Rough figures, taken from calculations and perturbed at random

Task: estimate the approximate HSE06 result for substitutional Y on the Hf site in the first coordination shell of La on the Hf sublattice in HfZrO4 (space group Pc) (an ordered alloy).
Answer: binding energy in the neutral charge state 0.44 eV

Q: What does approximate HSE06 give for the Al_Y-Si_Y pair in bixbyite Y2O3?
A: The binding energy with pair and constituents neutral is 1.06 eV.

Task: estimate the approximate HSE06 result for Ge on Si's site next to a vacancy of Si in 4H-SiC (remark: Ge_Si–v_Si(0) can rearrange into a lower defect; Ge_Si–v_Si can rearrange into a lower defect; v_Si can rearrange into a lower defect).
Answer: binding energy in the neutral charge state 0.32 eV

Task: estimate the approximate HSE06 result for In on Sn's site next to a vacancy of O in α-SnO (space group P4/nmm).
Answer: energy released by the reaction In_Sn(-1) + v_O(+2) → In_Sn–v_O(+1) 0.16 eV

Task: estimate the approximate HSE06 result for the N_Si-Ni_i complex in silicon (remark: the host may rearrange around N_Si–Ni_i(0)).
Answer: neutral complex dissociation energy 0.83 eV

Task: estimate the approximate HSE06 result for C on B's site next to O on N's site in h-BN (space group P63/mmc).
Answer: charge-neutral pair binding energy 1.62 eV

Task: estimate the approximate HSE06 result for the nearest-neighbour configuration of the C-on-O substitution and a single La atom replacing Al in α-Al2O3 (space group R-3c) (remark: C_O–La_Al(+6) may not be converged; the host may rearrange around C_O–La_Al(+6); C_O(+6) may not be converged).
Answer: binding energy at E_F = the valence band's top 1.29 eV

Task: estimate the approximate HSE06 result for a single C atom replacing O directly beside the W-on-In substitution in bixbyite In2O3 (space group Ia-3) (remark: the host may rearrange around C_O–W_In(+8); C_O–W_In(+8) may not be converged; C_O(+6) may not be converged; a level of C_O–W_In may be missing).
Answer: complex binding energy with E_F at the host's own trapped hole's level -6.21 eV

Q: What does approximate HSE06 give for In on Hf's site next to a vacancy of O in monoclinic HfO2?
A: The binding energy in the neutral charge state is 4.04 eV.

Task: estimate the approximate HSE06 result for the nearest-neighbour configuration of the Be_Al substitutional defect and the Zn-on-Al substitution in wurtzite AlN.
Answer: association energy for Be_Al(0) + Zn_Al(0) → Be_Al–Zn_Al(0) 0.1 eV

Q: What does approximate HSE06 give for a complex of Ti substituting for Hf and La on the Hf sublattice at nearest-neighbour separation in HfSiO4 (space group I41/amd)?
A: The stabilization energy of the pair in La_Hf(-1) + Ti_Hf(0) → La_Hf–Ti_Hf(-1) is -0.29 eV.

Q: What does approximate HSE06 give for a nearest-neighbor pair of substitutional Al on the Sn sublattice and Al replacing a Sn atom in rutile SnO2?
A: The stabilization energy of the pair in Al_Sn(-1) + Al_Sn(-1) → Al_Sn–Al_Sn(-2) is -0.15 eV.

Task: estimate the approximate HSE06 result for Al on the Mg sublattice and the Na-on-Mg substitution on neighbouring sites in rock-salt MgO.
Answer: reaction energy gain for Al_Mg(+1) + Na_Mg(-1) → Al_Mg–Na_Mg(0) 0.47 eV

Q: What does approximate HSE06 give for the 1NN complex of the N-on-P substitution with the Mg-on-Ga substitution in cubic GaP?
A: The binding energy for E_F pinned at the conduction band's bottom is 0.69 eV.

Task: estimate the approximate HSE06 result for a complex of O on the Se sublattice and one O atom in place of a host Se atom at nearest-neighbour separation in 2H-WSe2 (space group P63/mmc).
Answer: neutral binding energy 0.65 eV

Task: estimate the approximate HSE06 result for an extra H atom between lattice sites directly beside a single S atom replacing C in C (space group Fd-3m).
Answer: reaction energy gain for S_C(0) + H_i(-1) → S_C–H_i(-1) 1.75 eV